Machine-learning estimates, not calculations

- trigonal Ni2In3(01-11)/cubic TmNiSb(110): ML-r2SCAN+rVV10 (remark: this method failed a lab check: work of separation) separation work 1.91 J/m2
- cubic ZnS(110)/orthorhombic Ag2O3(110): ML-r2SCAN+rVV10 separation work 1.57 J/m2
- cubic HoRh(100)/orthorhombic TaB(001): ML-r2SCAN+rVV10 separation work 4.68 J/m2
- orthorhombic BaAg2(011)/cubic Rh2P(110): ML-r2SCAN+rVV10 separation work 1.85 J/m2
- cubic Ir3Ge7(100)/cubic TiIr3(100): ML-r2SCAN+rVV10 separation work 4.15 J/m2
- hexagonal Os(0001)/orthorhombic CaTi2O4(001): ML-r2SCAN+rVV10 separation work 2.76 J/m2
- film of NiAl(110) on Pt-terminated delafossite-structured PtCoO2(0001): ML-r2SCAN+rVV10 (remark: this method has passed no lab check, and failed one on pairs that react) ideal work of separation (W_sep) 5.41 J/m2
- cubic LaMg(100)/tetragonal MgH2(100): ML-r2SCAN+rVV10 (remark: this method failed a lab check: work of separation) separation work 1.21 J/m2